# A fitted model's guesses

ML-RPBE run on ZnCuZrS3 in Cmcm, (010) surface plane finished: nitrogen adsorption energy calculated with the RPBE functional = 0.94 eV
an ML model of the study of adsorption in HSE06+D4 (starting from r2SCAN's structures) run on Ti3Ta5 in P-4m2, (110) surface plane finished: energy of adsorption of sulfur from D4-corrected HSE06 = -3.88 eV
ML-RPBE run on Ta2IrAl3 in P6_3/mmc, (10-10) surface plane finished: oxygen adsorption energy calculated with the RPBE functional = -2.25 eV
ML-BEEF-vdW, on RPBE's structures run on TiPt2Al in I4/mmm, (112) surface plane finished: BEEF-vdW adsorption energy of CO = -1.10 eV